Q: What does ML-r2SCAN+U shifted to the HSE06 gap give for Bi2Fe2O5 (space group Pna2_1)?
A: The direct absorption onset at α = 1 μm⁻¹ is 2.1 eV.

Q: What does ML-r2SCAN give for TiZr5Rh6 (space group C2/m)?
A: The negative ratio of transverse to axial strain is 0.34.